{"formula": "Na2Mn2OS2", "sg": "#139", "xc": "ML-r²SCAN", "electron effective mass m* [m_e]": 1.22}
{"formula": "LiInSeTe", "sg": "#9", "case": "lithium vacancy", "xc": "ML-r²SCAN with HSE06 band edges", "remark": "further charges may be stable", "acceptor level (−/0) above Ev [eV]": 0.41}